Task: estimate the ML-DFT-r2SCAN result for tetragonal FeHo2S5Sr (I4/mcm, #140) (remark: 4f moments left out).
Answer: absolute spin polarisation at the Fermi level 95 %

Q: What does ML-GW (G₀W₀@r2SCAN) give for monoclinic Au3PtRb3SbZr (P21, #4)?
A: The estimated smallest direct gap including spin–orbit coupling (SOC) is 1.3 eV.

Q: What does ML-r2SCAN+rVV10 give for monoclinic C8H20P6S2 (Cc, #9)?
A: The energy of the next conduction band above the lowest one is 0.0 eV.

Task: estimate the ML-r2SCAN+rVV10 result for CsFeSe2 (C2/c) (at 300 K).
Answer: frequency below which phonons contribute 50% of κL 43 cm-1

Q: What does ML-DFT-r2SCAN give for orthorhombic Co12Pt4Rh15Ru2 (Fddd, #70)?
A: The maximum ρλ over the transport axes is 13 ×10⁻¹⁶ Ω m².

Q: What does ML-DFT-r2SCAN give for monoclinic FNSeY2 (C2, #5) (for T = 300 K)?
A: The thermal diffusivity due to phonons is 2.2 mm²/s.

Q: What does ML-DFT-r2SCAN give for Se2RuPtSb2 (I-42d)?
A: The phonon free energy Fph(200 K) is 7 meV atom⁻¹.

Q: What does ML-DFT-r2SCAN give for trigonal AlP4S12Tl2Y (P3m1, #156)?
A: The ionic dielectric constant is 8.